| Compound | Space group | Method | Shear modulus [GPa] |
|---|---|---|---|
| Na$_6$Ca$_6$Mn$_6$Cu$_7$As$_9$O$_{41}$ | I4$_1$/acd | ML-r2SCAN+U | 46.2 |